Estimated by a model fitted to DFT

With surrogate r2SCAN+rVV10, we obtain for tetragonal LaOBr(001)/trigonal SrMg2Sb2(0001) an ideal work of separation (W_sep) of 0.32 J/m^2.
With surrogate r2SCAN+rVV10, we obtain for hexagonal Ti5Si3(10-11)/tetragonal W2B(101) an ideal work of separation (W_sep) of 5.27 J/m^2.
Calculations on Pm-3m NdCd(111) on F-43m YNiBi(100) with surrogate r2SCAN+rVV10 (remark: this method failed a lab check: work of separation) yield an ideal work of separation (W_sep) of 2.09 J/m^2.
With surrogate r2SCAN+rVV10, we obtain for Au(001) in contact with W2C(111) (ζ-Fe2N structure) (remark: this method has passed no lab check, and failed one on pairs that react) a separation work of 3.03 J/m^2.